# Machine-learning estimates (not calculations)

Calculations on Al2P4SiZn (I-4) with ML-HSE06 hybrid DFT yield an estimated E_g of 2.09 eV.
With ML-HSE06 hybrid DFT, we obtain for ordered Rb0.5K0.5I (R-3m) an estimated E_g of 4.91 eV.
Calculations on Cr4GeS8 (P4/mbm) with ML-QSGW yield an estimated E_g of 1.56 eV.
With ML-GW (G₀W₀@r²SCAN), we obtain for GaLiSe2SiTe2 (C2) an estimated E_g of 2.95 eV.
Calculations on AlF10Li9 (Cmmm) with ML-HSE06 hybrid DFT yield an estimated E_g of 2.91 eV.
Calculations on Ge4InS3ScSe3 (P-1) with ML-HSE06 hybrid DFT yield an estimated E_g of 1.21 eV.
With ML-DD-RSH-CAM with spin-orbit coupling, we obtain for Be2BSbSeS (P21/c) an estimated E_g of 1.80 eV.
Calculations on MoDy3N4 (P63/mmc) with ML-HSE06 hybrid DFT (remark: 4f levels left out) yield an estimated E_g of 0.04 eV.
Calculations on AsBa4Br3 (Cmmm) with ML-HSE06 hybrid DFT yield an estimated E_g of 0.00 eV.
With ML-HSE06 hybrid DFT, we obtain for Cu3SnO4 (Imm2) an estimated E_g of 0.07 eV.
With ML-HSE06 hybrid DFT, we obtain for SnTe4Ti2 (P21/c) an estimated E_g of 0.09 eV.
With ML-HSE06 hybrid DFT, we obtain for Na2Zr12O25 (P1) an estimated E_g of 5.39 eV.
With ML-HSE06 hybrid DFT, we obtain for TlCoRhF6 (Cm) an estimated E_g of 3.38 eV.
With ML-HSE06 hybrid DFT, we obtain for Ca3CdI8 (P21) an estimated E_g of 3.81 eV.
Calculations on Ca2(CN2)I2 (C2/m) with ML-G0W0 with spin-orbit coupling yield an estimated E_g of 5.98 eV.
Calculations on Ca3Cl6O2Zn (C2/m) with ML-HSE06 hybrid DFT yield an estimated E_g of 3.95 eV.